orthorhombic potassium neodymium nickel sulfide KNdNiS3 [Cmcm, orthorhombic] | ML-r²SCAN+rVV10 | formation energy from the elements: -1.51 eV per atom
non-crystalline Ga-Te-Al-Ge (28 at.% Te, 12 at.% Al and 6 at.% Ge, balance Ga) | ML-r²SCAN+rVV10 (remark: a learned potential made the glass) | elastic modulus: 57 GPa
cubic zinc titanium oxide Zn2Ti3O8 [P4332, cubic], Nb substitutional on Ti | ML-HSE06 (remark: further charges may be stable) | (+1/0) thermodynamic transition level above the valence band edge: 4.05 eV
monoclinic Cs2Ge2O7Ta [P21/c, monoclinic], calculated at 300 K | ML-r²SCAN | lattice contribution to thermal conductivity in the isotopically pure limit: 1.23 W/(m K)
monoclinic ordered Sr0.5Ca0.5TiSnO6 [C2/m, monoclinic] | ML-r²SCAN | mean κ_lat at 300 K with no phonon–isotope scattering (r2SCAN phonon BTE): 2.66 W/(m K)
Sr2HfS4 [P21/m], interstitial Hf | ML-r²SCAN+rVV10 with HSE06 band edges (remark: further charges may be stable) | acceptor ionization energy (0/-1): 3.30 eV
hexagonal B4SiTi3 (10-10) [P63/mmc, hexagonal] | ML-r²SCAN | electron work function: 4.04 eV
potassium metaantimonate/calcium stannate, (001) orientation, at the in-plane lattice constant of LaAl0.5Ga0.5O3 | an ML model of a dielectric-dependent hybrid + SOC (remark: this method failed a lab check) | valence band offset of KSbO3 with respect to CaSnO3: 0.20 eV
non-crystalline BSiHfZrON (16.6 at.% B, 15.9 at.% Si, 2.6 at.% Hf, 2.6 at.% Zr, 52.3 at.% O and 10 at.% N) | ML-r²SCAN+rVV10 (remark: a learned potential made the glass) | formation energy: -2.55 eV per atom
monoclinic AsAu2Pd8Sn4Sr (11-3) [C2/m, monoclinic] | ML-r²SCAN | electron work function: 4.32 eV
hexagonal vanadium nickel phosphide VNiP [P-62m, hexagonal], V–Ni exchange defect, charge: 0 | ML-r²SCAN | close anti-site pair energy: 1.54 eV
rhombohedral lanthanum silver aluminum oxide LaAg7Al6O14 [R-3, rhombohedral] | ML-r²SCAN | r2SCAN high-frequency relative permittivity: 5.17